rutile-type IrO2(100)/Pd(001) interface
functional: ML-r2SCAN+rVV10
remark: this method failed a lab check
work of separation: 2.50 J m-2

Ni14 Sn1 in No. 136
functional: ML-r²SCAN
ΔEf: 0.01 eV/atom

GaNi3Mo2NO9 in P-1
functional: ML-r²SCAN
ΔEf: -1.58 eV/atom

As2 Ba1 O5 Zn1 in No. 123
functional: ML-r²SCAN
ΔEf: -1.76 eV/atom

scandium monosulfide in No. 225, (100)-oriented surface
functional: ML-r2SCAN+rVV10
electron work function: 2.81 eV

Cr4 K3 O16 P1 in No. 9
functional: ML-HSE
predicted electronic band gap: 3.98 eV

F9 Li4 Rh1 Sn1 in No. 159
functional: ML-HSE
predicted electronic band gap: 3.91 eV

Be2 Cd2 O1 Se3 in No. 5
functional: ML-r2SCAN and r2SCAN+rVV10
high-frequency dielectric constant: 6.00

Fe1 S8 Ta3 in No. 44
functional: ML-r²SCAN
bulk modulus B: 35.1 GPa

Cu5 Si2 in No. 25
functional: ML-r²SCAN
predicted electronic band gap: 0.00 eV

Ba1 Ca1 O6 Zr2 in No. 107
functional: ML-PBE0
high-frequency dielectric constant: 4.00

Ag1 Cu1 Si1 Te4 Zn1 in No. 82, magnesium-for-copper substitution (Mg(Cu))
functional: ML-r2SCAN+rVV10 with HSE06 band edges
remark: further charges may be stable
trap level Et − Ev (+/0): 0.96 eV

Ca2 Cl5 Li1 in No. 63
functional: ML-r2SCAN+rVV10
hole effective mass: 3.00 m₀

Ca5 Ge1 P2 in No. 194, (11-20)-oriented surface, from the bulk band edges
functional: ML-HSE
ionization potential (IP): 2.45 eV

Hg1 P2 in No. 15
functional: ML-r2SCAN+rVV10
predicted electronic band gap: 0.53 eV

Ca4 Cu1 Ni1 Pt6 in No. 194, (10-10)-oriented surface
functional: an ML model of the study of adsorption in HSE06+D4 (starting from r2SCAN+rVV10's structures)
adsorption energy E_ads of CO calculated using HSE06 with the D4 dispersion correction: -2.28 eV